Estimates, from a fitted model

For each compound: ML-estimated melting point T_m [kelvins]; ML-estimated mean atomic volume [Å³ per atom]; ML-estimated thermal conductivity [W/(m K)]
Ba3LaSi5 | 1564, 28.3, 1.44
As2GeRb2S6 | 764, 27.0, 0.92
La2Pt2Sn | 1717, 24.3, 12.2
Br27Cl2Er6Na11 | 835, 30.2, 0.56
YbK2I3MoCl6 | 674, 32.2, 0.67
EuAl9Fe2 | 1409, 17.01, 8.4
AuGe (space group P6_3/mmc) | 682, 18.75, 37.1
BLi3 | 834, 15.05, 22.4
Cl2K | 517, 29.7, 1.16
CaGa6MgSn2 | 643, 21.3, 17.4
SnV2 | 1645, 15.83, 8.1
CeZn3 | 1232, 19.84, 17.7
Fe3Na4O11Te2 | 1154, 13.06, 2.11
Bi3N4 (space group Pnma) | 888, 17.88, 4.70
DyZn2 (space group Imma) | 1333, 20.2, 19.3
CaClI | 1030, 34.4, 1.63
In9La26Ru8 (space group P4/mbm) | 1063, 30.0, 0.81
CeRe2 | 2162, 19.23, 11.3
Ta3Ni0.75Ru0.25 | 2222, 16.42, 10.4
HfCu | 1423, 16.91, 29.3
Ta2Ti | 2230, 18.02, 15.5
VInSn | 1132, 20.9, 3.56
V23H12F3AgO6S4 | 1521, 10.02, 4.82
As2Mn | 1105, 17.56, 4.77